Q: What does ML-r2SCAN+rVV10 with HSE06 band edges give for the RuAl(110)/SrO-terminated SrTiO3(001) interface?
A: The barrier height Φ_Bn is 0.7 eV.

Q: What does ML-r2SCAN+rVV10 with HSE06 band edges give for the CuPd(110)/CdF2(110) interface?
A: The barrier height Φ_Bn is 1.1 eV.

Task: estimate the ML-r2SCAN+rVV10 with HSE06 band edges result for the Au(111)/SrHfO3(001) interface.
Answer: barrier height Φ_Bn 2.9 eV

Task: estimate the ML-r2SCAN+rVV10 with HSE06 band edges result for the CuAu(101)/LaAlO3(10−14) interface.
Answer: barrier height Φ_Bn 1.8 eV